Estimates for ideal, clean interfaces

| Crystal | Theory | Remark | Result |
|---|---|---|---|
| AgMg(110)/NiSi₂(110) interface | ML-r²SCAN+rVV10 | this method has passed no lab check, and failed one on pairs that react | reversible work per unit area to separate the interface into two free surfaces 1.97 J m-2 |
| Cmcm HfTe5(010) on Fm-3m Rh(111) | ML-r²SCAN+rVV10 | - | work per unit area to separate the interface into two free surfaces 1.33 J m-2 |
| P4/mmm FePt(101) on P63/mmc Sc2O2S(0001) | ML-r²SCAN+rVV10 | this method failed a lab check: work of separation | work per unit area to separate the interface into two free surfaces 0.96 J m-2 |
| hexagonal Mg(101̄0) on tetragonal BaTiO₃(110) | ML-r²SCAN+rVV10 | this method failed a lab check: work of separation | work per unit area to separate the interface into two free surfaces 1.2 J m-2 |
| tetragonal Ba₂Nb₅O₉(001) on L10 MnPt(001) | ML-r²SCAN+rVV10 | - | work per unit area to separate the interface into two free surfaces 2.55 J m-2 |
| orthorhombic V₂MoO₈(010) on cubic AlP(110) | ML-r²SCAN+rVV10 | - | work per unit area to separate the interface into two free surfaces 1.76 J m-2 |
| P42/n Nb3Si(110) on Fm-3m K2S(110) | ML-r²SCAN+rVV10 | this method failed a lab check: work of separation | work per unit area to separate the interface into two free surfaces 1.24 J m-2 |
| hexagonal Pd₂Ge(101̄0) on hexagonal Co(101̄1) | ML-r²SCAN+rVV10 | - | work per unit area to separate the interface into two free surfaces 3.43 J m-2 |
| tetragonal Ti₂N(210) on tetragonal HfH₂(101) | ML-r²SCAN+rVV10 | - | work per unit area to separate the interface into two free surfaces 2.82 J m-2 |
| Fm-3m TiN(100) on Cmcm Zr3AlN(010) | ML-r²SCAN+rVV10 | - | work per unit area to separate the interface into two free surfaces 2.34 J m-2 |
| Fm-3m TaN(100) on P-3m1 Ti2O(0001) | ML-r²SCAN+rVV10 | - | work per unit area to separate the interface into two free surfaces 4.33 J m-2 |
| I-43m Li3NbO4(110) on Pm-3m CsBr(110) | ML-r²SCAN+rVV10 | - | work per unit area to separate the interface into two free surfaces 0.46 J m-2 |
| monoclinic PaOBr₃(101̄) on tetragonal Bi₂OS₂(001) | ML-r²SCAN+rVV10 | - | work per unit area to separate the interface into two free surfaces 0.25 J m-2 |
| hexagonal Re(0001) on wurtzite-derived Zn₂PN₃(100) | ML-r²SCAN+rVV10 | this method failed a lab check: work of separation | work per unit area to separate the interface into two free surfaces 2.44 J m-2 |
| antifluorite Ir₂P(100) on α-Al(111) | ML-r²SCAN+rVV10 | - | work per unit area to separate the interface into two free surfaces 5.59 J m-2 |
| Ir(111)/HfGeO₄(001) interface | ML-r²SCAN+rVV10 | this method failed a lab check: a work of adhesion's change between two substrates | reversible work per unit area to separate the interface into two free surfaces 1.08 J m-2 |
| bcc Cr(111) on bcc Nb(110) | ML-r²SCAN+rVV10 | - | work per unit area to separate the interface into two free surfaces 3.63 J m-2 |
| cubic TiC(100) on cubic VH₂(111) | ML-r²SCAN+rVV10 | - | work per unit area to separate the interface into two free surfaces 2.17 J m-2 |
| hexagonal AuSn(0001) on α-Cr₂O₃(0001) | ML-r²SCAN+rVV10 | this method failed a lab check: work of separation | work per unit area to separate the interface into two free surfaces 1.41 J m-2 |
| tetragonal CuAlSe₂(103) on palmierite-type Ba₃P₂O₈(0001) | ML-r²SCAN+rVV10 | - | work per unit area to separate the interface into two free surfaces 0.39 J m-2 |
| hexagonal LiPd(0001) on cubic NiAl(110) | ML-r²SCAN+rVV10 | - | work per unit area to separate the interface into two free surfaces 3.16 J m-2 |
| P312 SrGeTeO6(11-22) on P63mc MgTe(10-10) | ML-r²SCAN+rVV10 | - | work per unit area to separate the interface into two free surfaces 1.01 J m-2 |
| orthorhombic Cu₃Ge(100) on cubic Rb₂O(110) | ML-r²SCAN+rVV10 | this method failed a lab check: work of separation | work per unit area to separate the interface into two free surfaces 1 J m-2 |
| hexagonal Sr(0001) on cubic Ar(100) | ML-r²SCAN+rVV10 | this method failed a lab check: work of separation | work per unit area to separate the interface into two free surfaces 0.1 J m-2 |